formula & functional & result \\
\hline
cubic LaP(100) on a tetragonal AlInAs$_2$(100) [zincblende (110)] substrate, fit 2 & ML-r2SCAN+rVV10 with HSE06 band edges & VBO (LaP − AlInAs$_2$) 0.31 eV \\
F-43m ZnSe(100) on P6222 CrSi2(10-10) & ML-r2SCAN+rVV10 with HSE06 band edges & VBO (ZnSe − CrSi$_2$) -0.89 eV \\
cubic ZnS(110) on a cubic La$_2$O$_3$(110) substrate & ML-r2SCAN+rVV10 with HSE06 band edges & VBO (ZnS − La$_2$O$_3$) 1.40 eV \\
ilmenite-type CaSnO$_3$(10$\bar{1}$4) on a tetragonal BaO$_2$(001) substrate & ML-r2SCAN+rVV10 with HSE06 band edges & VBO (CaSnO$_3$ − BaO$_2$) -1.33 eV \\
R-3c AlF3(10-14) on P63/mmc WSe2(0001) & ML-r2SCAN+rVV10 with HSE06 band edges & VBO (AlF$_3$ − WSe$_2$) -7.25 eV \\
R-3m RbLuO2(10-11) on P42/mnm NiF2(100) & ML-r2SCAN+rVV10 with HSE06 band edges & VBO (RbLuO$_2$ − NiF$_2$) 2.03 eV \\
cubic SrO(100) on a wurtzite-derived Mg$_2$PN$_3$(100) substrate & ML-r2SCAN+rVV10 with HSE06 band edges & VBO (SrO − Mg$_2$PN$_3$) -1.52 eV \\
R-3m RbLaO2(0001) on R-3m B(10-11) & ML-r2SCAN+rVV10 with HSE06 band edges & VBO (RbLaO$_2$ − B) 0.11 eV \\
hexagonal BN(0001) on an orthorhombic InI(010) substrate & ML-r2SCAN+rVV10 with HSE06 band edges & VBO (BN − InI) -2.22 eV \\
Fm-3m AgCl(110) on Fm-3m K2O(111) & ML-r2SCAN+rVV10 with HSE06 band edges & VBO (AgCl − K$_2$O) -1.73 eV \\
tetragonal Si$_3$Ge(112) [diamond structure (110)] on a cubic C(100) substrate & ML-r2SCAN+rVV10 with HSE06 band edges & VBO (Si$_3$Ge − C) 0.59 eV \\
tetragonal SrS$_2$(112) on a rhombohedral GeTe(11$\bar{2}$0) substrate & ML-r2SCAN+rVV10 with HSE06 band edges & VBO (SrS$_2$ − GeTe) -0.75 eV \\